Machine-learning estimates for real and hypothetical materials (not first-principles results).

Crystal, Space group, System, Functional, Remark, Result
K2SnMo2O8·2H2O, P-1, -, ML-r2SCAN meta-GGA, -, estimated band gap 3.14 eV
film of layered perovskite Ca3Ti2O7(100) on orthorhombic CaTiO3(010), -, -, ML-r2SCAN+rVV10 with HSE06 band edges, -, VBM of Ca3Ti2O7 relative to CaTiO3 -0.20 eV
La2O2S, I4/mmm, (103) surface, ML-r2SCAN+rVV10, -, VBM depth below vacuum 4.29 eV
"glassy silicon yttrium oxynitride (Y/(Si+Y) = 0.1, N/(N+O) = 0.2)", -, -, ML-r2SCAN meta-GGA, a learned potential made the glass, E_form -2.54 eV atom⁻¹
a-SiO2/a-HfO2 heterostructure with a ternary oxide interlayer of 75 cation% Rb and 25 cation% U, -, -, ML-r2SCAN meta-GGA, a learned potential made the glass; this method failed a lab check; the HfO2 is largely crystalline, V_th shift -1.337 V
Mo2CoMnN4 (10-1) surface, P21/m, -, ML-r2SCAN meta-GGA, -, WF 4.20 eV
Hf2MnS4, Cm, -, ML-r2SCAN meta-GGA, without LO-TO splitting, top zone-centre optical mode 361 1/cm
fcc Cu, -, Mo in dilute solid solution, ML-r2SCAN meta-GGA, -, solution energy referenced to the solute's elemental chemical potential 2.04 eV
film of cubic BN(100) on rhombohedral KPrTe2(0001), -, -, ML-r2SCAN+rVV10 with HSE06 band edges, 4f levels left out, VBM of BN relative to KPrTe2 -3.06 eV
W18O55, P-1, -, ML-r2SCAN meta-GGA, -, average electron effective mass 0.60 m_e
Co5Pt, Cmmm, (111) surface, ML-r2SCAN meta-GGA, -, WF 4.52 eV
Ti6SiN4, C2/m, -, ML-DFT (PBEsol), -, ρ(300 K) 59 μΩ·cm